# Values estimated by a neural network for possibly hypothetical materials (not calculations)

We ran ML-r²SCAN+rVV10 on IrCoO3 (space group P-1, no. 2) and found that its bulk modulus is 189 GPa.